At the ML-r2SCAN meta-GGA level, a neutral Pt vacancy in Hf-Nb-Pt compound Hf$_2$NbPt$_3$ [Immm, no. 71] shows a change of the net moment by a vacancy of 0.004 μB. According to ML-r²SCAN+rVV10, a neutral Se vacancy in CdZnBeCaSe$_4$ [P$\bar{1}$, no. 2] has a change of the net moment by a vacancy of 0.001 μB. According to ML-r2SCAN meta-GGA, a neutral O vacancy in Ac5Pt2O12 [C2/m] has a change of the net moment by a vacancy of -0.065 μB. According to ML-r2SCAN meta-GGA, a neutral O vacancy in Sr$_6$Ni$_5$O$_{18}$ (strontium nickel oxide) [R$\bar{3}$m, no. 166] has a change of the net moment by a vacancy of 0.042 μB.